Estimated by a model fitted to DFT

Compound, Theory, Remark, Result
Pnma GdAlO3(001) on P63/mmc Sc2O2S(0001), ML-r2SCAN+rVV10, -, work per unit area to separate the interface into two free surfaces 1.5 J/m²
P6222 NbGe2 (10-11)/I222 Ag2BaSnS4 (100), ML-r2SCAN+rVV10, this method failed a lab check: work of separation, work per unit area to separate the interface into two free surfaces 1.4 J/m²
LiF (001) (rock salt type)/Tl (0001) interface, ML-r2SCAN+rVV10, this method failed a lab check: a work of adhesion's change between two substrates, reversible work per unit area to separate the interface into two free surfaces 0.3 J/m²
Pa-3 MgSe2 (100)/Fm-3m CaS (100), ML-r2SCAN+rVV10, -, work per unit area to separate the interface into two free surfaces 0.4 J/m²